Output of a DFT surrogate for possibly hypothetical materials (not simulated directly).

cubic rubidium yttrium neptunium oxide Rb₂YNpO₆ (Fm3̄m), oxygen-on-yttrium antisite defect (O_{Y})
functional: ML-r2SCAN with HSE06 band edges
remark: further charges may be stable
(+/0) defect level above the top of the valence band: 1.1 eV

amorphous (Ga₂O₃)₀.₅₆(Al₂O₃)₀.₄₄
functional: ML-r²SCAN
remark: a learned potential made the glass
dielectric constant κ (static): 10

orthorhombic zirconium aluminum telluride ZrAlTe₂ (Pmmn)
functional: ML-r2SCAN, quasi-harmonic to first order
direction-averaged linear expansion coefficient α_L(300 K) computed with the r2SCAN functional: 14 ×10⁻⁶ K⁻¹

orthorhombic GaBaO₂Br (Cmcm)
functional: ML-HSE06+D3
estimated band gap: 5.0 eV